{"compound": "Ge₃La₂PPd₄", "space_group": "P4mm, No. 99", "method": "ML-r2SCAN meta-GGA", "interband ε2 averaged over 800–2500 nm": 23}
{"compound": "Cu₂InPd", "space_group": "R3̄m, No. 166", "method": "ML-r2SCAN meta-GGA", "interband ε2 averaged over 800–2500 nm": 12}
{"compound": "Ru₂Y", "space_group": "Cmcm, No. 63", "method": "ML-r2SCAN meta-GGA", "interband ε2 averaged over 800–2500 nm": 52}
{"compound": "Cu₄In₂MgV₃", "space_group": "Cmcm, No. 63", "method": "ML-r2SCAN meta-GGA", "interband ε2 averaged over 800–2500 nm": 33}
{"compound": "SiTa", "space_group": "P2₁3, No. 198", "method": "ML-r2SCAN meta-GGA", "interband ε2 averaged over 800–2500 nm": 29}
{"compound": "BINi₆Sr₂", "space_group": "R3̄m, No. 166", "method": "ML-r2SCAN meta-GGA", "interband ε2 averaged over 800–2500 nm": 35}
{"compound": "CeCu₂Sc", "space_group": "P1, No. 1", "method": "ML-r2SCAN meta-GGA", "interband ε2 averaged over 800–2500 nm": 48}
{"compound": "AlCa₂Ga₃Ir₈Ni₂", "space_group": "Pnma, No. 62", "method": "ML-r2SCAN meta-GGA", "interband ε2 averaged over 800–2500 nm": 45}
{"compound": "Cr₃Ge₂", "space_group": "Cmcm, No. 63", "method": "ML-r2SCAN meta-GGA", "interband ε2 averaged over 800–2500 nm": 28}
{"compound": "BiOOs", "space_group": "P4/nmm, No. 129", "method": "ML-r2SCAN meta-GGA", "interband ε2 averaged over 800–2500 nm": 14}
{"compound": "InNb₆Sc", "space_group": "Pm3̄, No. 200", "method": "ML-r2SCAN meta-GGA", "interband ε2 averaged over 800–2500 nm": 57}
{"compound": "BiPdSc₄Si₆", "space_group": "P4₂/mmc, No. 131", "method": "ML-r2SCAN meta-GGA", "interband ε2 averaged over 800–2500 nm": 38}
{"compound": "AgSr₂Zn₅", "space_group": "Cmcm, No. 63", "method": "ML-r2SCAN meta-GGA", "interband ε2 averaged over 800–2500 nm": 54}
{"compound": "Hf₂Pd₂Pt₅Zr", "space_group": "I4/mmm, No. 139", "method": "ML-r2SCAN meta-GGA", "interband ε2 averaged over 800–2500 nm": 19}
{"compound": "Zr2In3Co2Ni2Ru12", "space_group": "P4mm", "method": "ML-r2SCAN meta-GGA", "interband ε2 averaged over 800–2500 nm": 66}
{"compound": "Ca3Mg10Ga3Tc2", "space_group": "P4/nmm", "method": "ML-r2SCAN meta-GGA", "interband ε2 averaged over 800–2500 nm": 41}